Surrogate-model predictions

V₃Si(111) [Pm3̄n]/PdGa(111) [P2₁3] interface
functional: surrogate r2SCAN+rVV10
ideal work of separation: 4.43 J/m²

R-3m PtCoO2(01-12) on P41212 TeO2(110)
functional: surrogate r2SCAN+rVV10
remark: this method failed a lab check: work of separation
ideal work of separation: 0.79 J/m²

PdAs₂(110) [Pa3̄]/IrAs₃(110) [Im3̄] interface
functional: surrogate r2SCAN+rVV10
remark: this method failed a lab check: work of separation
ideal work of separation: 1.77 J/m²

TaSb₂(101̄) [C2/m]/FeSe₂(010) [Pnnm] interface
functional: surrogate r2SCAN+rVV10
remark: this method failed a lab check: work of separation
ideal work of separation: 1.69 J/m²

P4/nmm TaMoN(001) on P42/mnm MgF2(101)
functional: surrogate r2SCAN+rVV10
remark: this method failed a lab check: work of separation
ideal work of separation: 0.7 J/m²

Ag₂O(100) [Pn3̄m]/Ag₂GeO₃(001) [P2₁2₁2₁] interface
functional: surrogate r2SCAN+rVV10
ideal work of separation: 1.58 J/m²

SrCl₂(110) [Fm3̄m]/RuIn₃(101) [P4₂/mnm] interface
functional: surrogate r2SCAN+rVV10
ideal work of separation: 0.63 J/m²

P42/mnm IrO2(110) on Fd-3m Bi2Ru2O7(100)
functional: surrogate r2SCAN+rVV10
ideal work of separation: 1.71 J/m²

NbSi₂(0001) [P6₂22]/ZnTe(111)B [F4̄3m] interface
functional: surrogate r2SCAN+rVV10
remark: this method failed a lab check: work of separation
ideal work of separation: 1.19 J/m²

Pm-3m ZrRu(100) on R-3c Ni3C(01-12)
functional: surrogate r2SCAN+rVV10
ideal work of separation: 4.59 J/m²

TaB(010) [Cmcm]/Mo₂B(101) [I4/mcm] interface
functional: surrogate r2SCAN+rVV10
ideal work of separation: 5.76 J/m²

Co(0001) [P6₃/mmc]/GaSb(100) [F4̄3m] interface
functional: surrogate r2SCAN+rVV10
remark: this method failed a lab check: work of separation
ideal work of separation: 2.09 J/m²